These calculated values have been blurred a little, so none is exact

approximate HSE06 predicts that Si on Hf's site next to Ti on Hf's site in monoclinic HfO2 [P21/c] (remark: some electrons of Si_Hf–Ti_Hf(-3) may be the host's own; some electrons of Si_Hf(-2) may be the host's own) has a binding energy (positive if they attract) (Si_Hf(-2) + Ti_Hf(-1) → Si_Hf–Ti_Hf(-3)) of 0.26 eV.